Estimates, from a fitted model

# ML-estimated melting point T_m [K]; ML-estimated polycrystalline Young's modulus [GPa]; ML-estimated bulk modulus [gigapascals]; ML-estimated formation energy [eV/atom]
CsSn2I5, 645 17.6 12.0 -0.82
CsPdCl3, 748 17.5 14.5 -1.38
CClS, 375 13.6 9.5 0.02
Ca2Co, 871 27.7 26.7 -0.01
PrAs5, 1151 71 53 -0.58
Mg0.97Tm0.001Mo1.029O4, 1354 93 84 -2.42
RuS1.89Se0.03, 1886 311 190 -0.70
Ta1.128Se1.85S0.15, 1636 83 62 -0.92